Machine-learning estimates, not calculations

{"compound": "4H-SiC", "system": "substitutional Be on the Si site directly beside an extra Na atom between lattice sites", "method": "ML-HSE06", "binding energy of the pair in charge state -1 [eV]": 1.7}
{"compound": "hexagonal La2O3", "system": "Sc on La's site next to interstitial Fe", "method": "ML-HSE06", "remark": "shallow levels aren't counted", "ε(+3/+2) referenced to the valence band edge [eV]": 1.69}
{"compound": "tungstenite (WS2)", "space_group": "P63/mmc", "system": "Cl on S's site next to interstitial Li", "method": "estimated HSE06", "remark": "shallow levels aren't counted", "distance of the +1/0 level below the conduction band [eV]": 0.13}
{"compound": "zinc-blende GaP", "space_group": "F-43m", "system": "nearest-neighbor pair of an extra, interstitial Mn atom and substitutional Zn on the Ga sublattice", "method": "ML-predicted HSE06", "charge-conserving binding energy for Zn_Ga(-1) + Mn_i(0) → Zn_Ga–Mn_i(-1) [eV]": 0.21}